# Properties predicted by machine learning for materials that may not exist (not first-principles results)

## RaSbO2I [Cmcm]
ML-r2SCAN+rVV10 results
hole effective mass along c: 1.95 m₀

## Hf3 O23 Sr4 Ta8 [P-3m1]
ML-r2SCAN results
atomization energy per atom: 7.21 eV/atom

## As1 Mo2 O10 S5 Tm15 [Fddd]
ML-r2SCAN+rVV10 results
elastic constant C12: 79 GPa

## Se2 Yb1 [Pa-3], interstitial H atom, in the growth that favours it most
ML-r2SCAN+rVV10 with HSE06 band edges results
remark: further charges may be stable
defect formation energy of the 0 charge state for E_F at the valence band edge: 1.32 eV

## Ga3 Ni2 Ti3 [P-62m]
ML-r2SCAN results
hyperbolic window width: 0.000 eV

## Ba1 Ge12 Pd6 [R-3m]
ML-r2SCAN results
reflectivity at 450 nm: 60.7 %

## Cl6 Li2 Sc1 Tl1 [R-3]
ML-r2SCAN + SOC results
spin-orbit-induced spin splitting in the conduction band: 0.0 meV

## As3 Co2 Sc1 [P63/mcm]
ML-r2SCAN+rVV10 results
DOS(E_F): 0.400 per eV per atom

## In4NiTeO10 [Pmna]
ML-r2SCAN+U results
Young's modulus: 179 GPa

## Fe1 Ge1 O7 Sr5 Ta1 [Cc]
ML-r2SCAN results
estimated V(dE_g/dV): 0.56 eV

## Cs5UBr7Cl2 [C2]
ML-r2SCAN+rVV10 results
electron m* (∥ c): 19.2 m₀

## As4 Mo5 [I4/m]
ML-r2SCAN results
estimated E_gap with SO coupling: 0.00 eV

## Ca1 Ga1 Sn2 [Cmcm]
ML-r2SCAN results
interband imaginary permittivity ε″ at 2 eV: 22.3

## Ir1 Ni5 [Amm2]
ML-r2SCAN results
ρλ product along the least favorable axis: 10.7 ×10⁻¹⁶ Ω m²

## Ta2In2Co3Sn3Pd4 [C2/m]
ML-r2SCAN results
reflectivity at 550 nm: 52.5 %

## Ba1 Cl6 Rb1 Y1 [P-31c]
ML-r2SCAN+rVV10 results
average phonon wavenumber: 131 cm⁻¹

## Ag1 Bi1 Na2 [Cmcm]
ML-r2SCAN shifted to the HSE06 gap + SOC results
refractive index n_c at 589 nm: 3.98

## In2 O24 P6 Ti3 V1 [P3m1]
ML-r2SCAN+U shifted to the HSE06 gap results
zero-frequency electronic birefringence Δn(0): 0.082

## As6 Bi1 Mo1 Nb3 [Immm]
ML-r2SCAN+rVV10 results
interband imaginary permittivity ε″ at 3 eV: 18.7

## ZrPt2ZnAl [I-4m2]
ML-r2SCAN results
electronic DOS at the Fermi energy: 0.479 per eV per atom

## LuZn2 [I4/mmm]
ML-r2SCAN results
interband imaginary permittivity ε″ at 2 eV: 18.0

## H1 Np1 S3 Te1 Zn2 [C2/m]
ML-r2SCAN+rVV10 shifted to the HSE06 gap results
lowest photon energy with direct absorption coefficient α_dir ≥ 10 μm⁻¹: 2.46 eV

## Ba2 Mg1 O12 Sc2 Ti3 [C2]
ML-r2SCAN shifted to the HSE06 gap results
constringence: 29.6

## Cl2 Ge1 I1 Tl1 [P21/c]
ML-r2SCAN+rVV10 results
energy offset between the first and second valence bands: 0.092 eV